Surrogate-model predictions

Ir(001) on MoSi2(001) (molybdenum disilicide structure) | surrogate r2SCAN+rVV10 (remark: this method has passed no lab check, and failed one on pairs that react) | ideal work of separation: 5.36 J/m²
orthorhombic ScGe (111)/cubic HfB12 (100) interface | surrogate r2SCAN+rVV10 | ideal work of separation: 2.82 J/m²
α-Pa (110)/bcc Cs (100) interface | surrogate r2SCAN+rVV10 | ideal work of separation: 0.71 J/m²
I41/a BaWO4(101) on F-43m SiC(110) | surrogate r2SCAN+rVV10 | ideal work of separation: 0.7 J/m²
cubic V3Sn (110)/AlB2-type YSi2 (10-10) interface | surrogate r2SCAN+rVV10 | ideal work of separation: 4.97 J/m²
cubic VH2 (111)/trigonal ZrTe2 (0001) interface | surrogate r2SCAN+rVV10 | ideal work of separation: 0.55 J/m²
tetragonal CuAu (101)/hexagonal Cd (0001) interface | surrogate r2SCAN+rVV10 | ideal work of separation: 1.8 J/m²
hexagonal Sr (0001)/α-Pa (110) interface | surrogate r2SCAN+rVV10 | ideal work of separation: 1.61 J/m²
P63/mmc Nb4AlC3(0001) on P63/mmc Ti3Al(0001) | surrogate r2SCAN+rVV10 | ideal work of separation: 4.47 J/m²
CaCu5-type YCo5 (0001)/cubic ZrIr3 (111) interface | surrogate r2SCAN+rVV10 | ideal work of separation: 4.59 J/m²
perovskite YScO3 (110)/perovskite GdScO3 (110) interface | surrogate r2SCAN+rVV10 | ideal work of separation: 3.97 J/m²
α-Ti3SiC2 (0001)/4H SiC (0001)B interface | surrogate r2SCAN+rVV10 (remark: this method failed a lab check: work of separation) | ideal work of separation: 6.28 J/m²
tetragonal Cs2HgO2 (110)/trigonal HfS2 (0001) interface | surrogate r2SCAN+rVV10 | ideal work of separation: 0.3 J/m²
cubic NbC (100)/cubic LaAlO3 (110) interface | surrogate r2SCAN+rVV10 (remark: this method failed a lab check: work of separation) | ideal work of separation: 1.34 J/m²
Fm-3m ThGe(100) on Im-3m Na(110) | surrogate r2SCAN+rVV10 | ideal work of separation: 0.83 J/m²
Sr (111)/B-terminated TaB2 (0001) | surrogate r2SCAN+rVV10 (remark: this method has passed no lab check, and failed one on pairs that react) | ideal work of separation: 2.64 J/m²